Estimates from a network trained on simulations for materials that may not exist (not first-principles results)

Calculations on Cu2TeSb (P-6m2) with ML-DFT (r2SCAN) yield a G of 26.7 GPa.